Machine-learning estimates for materials that may not exist (not first-principles results)

SnVScO6 [P42nm, no. 102], (110) slab by ML-r2SCAN+U -> E_surf 0.78 J m-2
Pd8GeBi2 [C2/m], (31-1) surface by ML-r2SCAN -> E_surf 1.01 J m-2
LiBe4H5(BH4)4 [I4], (001) surface by ML-r2SCAN -> E_surf 0.06 J m-2
ScFeN2 [Pna21, no. 33], (210) slab by ML-r2SCAN -> E_surf 1.69 J m-2
Ta8Ag5RuO25 [Pbca, no. 61], (110) slab by ML-r2SCAN -> E_surf 1.16 J m-2
NbPd2Pt [I4/mmm, no. 139], (001) slab by ML-r2SCAN -> E_surf 2.19 J m-2
Cd2FeAsO6 [R3, no. 146], (11-23) slab by ML-r2SCAN -> E_surf 1.03 J m-2
LaNb2B6 [Cmmm, no. 65], (041) slab by ML-r2SCAN -> E_surf 2.14 J m-2
V3Ir [Pm-3n, no. 223], (111) slab by ML-r2SCAN -> E_surf 3.40 J m-2
Yb3Mn2Si [P-3m1], (01-11) surface by ML-r2SCAN -> E_surf 0.99 J m-2
V3InMo2Rh6 [P4/mmm], (211) surface by ML-r2SCAN -> E_surf 2.39 J m-2
Th2InNi2Sb3P2 [P3m1, no. 156], (10-10) slab by ML-PBEsol -> E_surf 0.91 J m-2